At the ML-r²SCAN+rVV10 level, monoclinic Na₂SrPuSe₄ [P2/m, #10] shows a distance to the next conduction band of its spin of 0.03 eV.

According to ML-r²SCAN+U, trigonal Ba$_4$Mn$_2$Nb$_2$Si$_3$O$_{18}$ [P$\bar{3}$m1] has a distance to the next conduction band of its spin of 0.17 eV.

At the ML-r²SCAN+rVV10 level, triclinic C$_8$H$_{16}$Cl$_2$CuHg$_2$Si$_8$ [P$\bar{1}$] shows a distance to the next conduction band of its spin of 0.30 eV.

At the ML-r²SCAN+U level, tetragonal CrSnRuO$_6$ [P4$_2$nm] shows a distance to the next conduction band of its spin of 0.03 eV.

According to ML-r²SCAN+U, Ac5Bi3Ir2O15 [R-3] has a distance to the next conduction band of its spin of 0.17 eV.

At the ML-r²SCAN+U+rVV10 level, Rb5FeO4 [P21/c] shows a distance to the next conduction band of its spin of 0.56 eV.

At the ML-r²SCAN+rVV10 level, monoclinic NiNbF$_8$ [P2/c] shows a distance to the next conduction band of its spin of 0.02 eV.

At the ML-r²SCAN+rVV10 level, trigonal KLiPuBr$_6$ [P3m1] shows a distance to the next conduction band of its spin of 0.02 eV.